| Compound | Space group | Case | Method | Remark | ε(0/+) − Ev [eV] |
|---|---|---|---|---|---|
| Zn4O3Se | P-43m | Se on Zn's site | ML-r2SCAN+rVV10 with HSE06 band edges | further charges may be stable | 0.87 |
| triclinic Ag2CdZn3Ga2S8 | P1 | aluminum substituting for zinc (Al_Zn) | ML-r2SCAN with HSE06 band edges | further charges may be stable | 2.66 |
| Ir2Se3 | Pbcn | F on Se's site | ML-HSE06 hybrid DFT | further charges may be stable | 0.73 |
| LaInO3 | Pnma | F on O's site | ML-HSE06 hybrid DFT | further charges may be stable | 4.32 |
| tetragonal BiAl2Se4 | P4/nnc | fluorine substituting for selenium (F_Se) | ML-r2SCAN+rVV10 with HSE06 band edges | further charges may be stable | 1.96 |
| orthorhombic MgPdPt2O6 | Cmmm | carbon substituting for oxygen (C_O) | ML-r2SCAN with HSE06 band edges | further charges may be stable | 0.56 |
| monoclinic AsHS2 | Cc | sulfur antisite on the arsenic site (S_As) | ML-HSE06 hybrid DFT | further charges may be stable | 1.08 |
| Sc2Se3 | Fddd | F on Se's site | ML-HSE06 hybrid DFT | further charges may be stable | 1.46 |
| Y3ONSe2 | C2/m | Se vacancy | ML-DD-RSH-CAM | further charges may be stable | 2.79 |
| triclinic K2SiSe3 | P-1 | vacant selenium site (Va_Se) | ML-r2SCAN+rVV10 with HSE06 band edges | further charges may be stable | 0.93 |
| monoclinic bismuth diselenide | C2/m | oxygen substituting for selenium (O_Se) | ML-HSE06 hybrid DFT | further charges may be stable | 0.06 |
| tetragonal lutetium orthovanadate | I41/amd | fluorine substituting for oxygen (F_O) | ML-r2SCAN with HSE06 band edges | further charges may be stable | 3.35 |